{"compound": "La4AcPd2", "space_group": "P3_121, trigonal", "method": "ML-r2SCAN+rVV10", "modulus of rigidity (G) [GPa]": 12.1}
{"compound": "Hf4SiC2Sb", "space_group": "P-6m2, hexagonal", "method": "ML-r2SCAN", "modulus of rigidity (G) [GPa]": 85}
{"compound": "ZrRuB", "space_group": "P-62m, hexagonal", "method": "ML-LDA", "modulus of rigidity (G) [GPa]": 156}
{"compound": "Ti3Fe5Ge2", "space_group": "R-3m, rhombohedral", "method": "ML-r2SCAN", "modulus of rigidity (G) [GPa]": 144}